ordered Mg0.5Zn0.5Pt2Ge (space group P-4n2) was studied in ML-r²SCAN, where its predicted SOC-corrected band gap equals 0.00 eV.